Mo4Be8Ca3SrN16 in P21/c, no. 14 / ML-DFT-r2SCAN / heat of formation -1.06 eV atom⁻¹
Pt4YLaGe4 in P4mm, no. 99 / ML-DFT-r2SCAN / heat of formation -0.94 eV atom⁻¹